According to ML-r2SCAN+rVV10, Au4H6Cl4Cu4B4 [P21/c] has an elastic shear modulus of 10 GPa.
According to ML-r2SCAN, orthorhombic CuPdAl2 [Cmcm, #63] has an elastic shear modulus of 61 GPa.
At the ML-r2SCAN level, LiCaN [P42/mmc] shows an elastic shear modulus of 38 GPa.
According to ML-r2SCAN+rVV10, monoclinic Ba2Sr2Ga2AgSb8Au [P21/c, #14] has an elastic shear modulus of 22 GPa.
At the ML-r2SCAN level, rhombohedral FrRb3CdAsP [R3m, #160] shows an elastic shear modulus of 6 GPa.
At the ML-r2SCAN level, BaLaY2 [Fm-3m] shows an elastic shear modulus of 14 GPa.
At the ML-r2SCAN+rVV10 level, monoclinic Ir2GeN2 [Pc, #7] shows an elastic shear modulus of 128 GPa.
According to ML-r2SCAN+rVV10, Cs2NdIO6 [Fm-3m] has an elastic shear modulus of 71 GPa.
According to ML-r2SCAN, cubic LuTiCSb [P-43m, #215] has an elastic shear modulus of 55 GPa.
At the ML-r2SCAN level, monoclinic VCo2Pt6 [C2/m, #12] shows an elastic shear modulus of 98 GPa.
According to ML-r2SCAN, tetragonal Ta3V11InW4 [P4/mmm, #123] has an elastic shear modulus of 64 GPa.
At the ML-PBEsol level, monoclinic Ag6Hg3Te4Se2 [C2/m, #12] shows an elastic shear modulus of 11 GPa.